Machine-learning estimates, not calculations

4H-SiC (P6₃mc), diffusion of silicon-site nitrogen via silicon vacancies, 1- charge state by ML-estimated HSE06 => migration barrier 6.73 eV